ML-DFT (PBEsol) predicts that V_O^{0} in In2Co3O8 (space group Cmm2, no. 35) (O-rich) has an E_form of 2.44 eV. ML-r2SCAN meta-GGA predicts that a neutral Mn vacancy in MnNb4Fe6Ir (space group P2221) (Mn-rich) has an E_form of 2.05 eV. ML-r²SCAN+rVV10 gives V_Se^{0} in Ge2SeS (space group P21/m, no. 11) (Se-rich) an E_form of 2.36 eV. ML-r2SCAN meta-GGA gives V_Rb^{0} in NpRbS3 (space group Pnma, no. 62) (Rb-rich) an E_form of 3.94 eV.